crystal & space group & case & functional & remark & result \\
\hline
junction between In0.0625Al0.6875Ga0.25N and In0.125Al0.375Ga0.5N, strained to AlN (0001) & - & - & ML-HSE06 + SOC & this method failed a lab check & hole barrier from the first layer into the second -0.4 eV \\
Pb2YWO6 & C2/m & - & ML-r2SCAN+U & without LO-TO splitting & highest zone-center phonon 788 cm-1 \\
(11-20) VFe2Al3 surface & P-3m1, #164 & - & ML-DFT-r2SCAN & - & surface energy 1.8 J/m2 \\
Pt (001)/BaO-terminated BaTiO3 (001) stack & - & - & ML-r2SCAN+rVV10 with HSE06 band edges & - & electron barrier 1.9 eV \\
amorphous Si80Sc20 oxide & - & - & ML-DFT-HSE06 & a learned potential made the glass & estimated gap with tail states 5.8 eV \\
ZnRe2N4 & P63/mmc & (0001) surface & ML-DFT-r2SCAN & - & surface energy 1.1 J/m2 \\
SiC & P63mc, #186 & H interstitial defect (H(i)) & an ML model of the study of a defect (r2SCAN, against HSE06's band edges) & further charges may be stable & defect's formation energy in mid-gap, under the growth that favours it 3.0 eV \\
AgFeAs2O7 & P21/c, #14 & - & ML-r2SCAN+U & - & shear modulus 37 GPa \\
RbCeGeS4 & P21/m, #11 & - & ML-DFT-r2SCAN & - & electronic permittivity by r2SCAN 4.6 \\
K2PbThSe4 & P2/m, #10 & - & ML-r2SCAN+rVV10 & - & hole mass 0.7 m_e \\
Pa2Ga6Cu3Se15 & P-42m & - & ML-optB86b-vdW & - & formation energy -0.6 eV/atom \\
(001) Mg3Au2Al surface & Ibam, #72 & - & ML-DFT-r2SCAN & - & surface energy 0.9 J/m2 \\
junction between In0.1875Ga0.8125Sb and InAs, strained to In0.09Ga0.91As (001) & - & - & ML-HSE06 + SOC & this method failed a lab check & hole barrier from the first layer into the second 0.9 eV \\
1L WS2 supported on Mo (100) & - & - & ML-r2SCAN+rVV10 & - & unrelaxed work of separation 1.9 J/m² \\
HfSiO4 covered by crystalline TiHfC2 & - & - & ML-DFT-r2SCAN & a learned potential made the glass; this method failed a lab check & effective work function 4.9 eV \\
Ge4B2Mo6O25 & P-3, #147 & - & ML-r2SCAN+U & - & estimated band gap 2.3 eV \\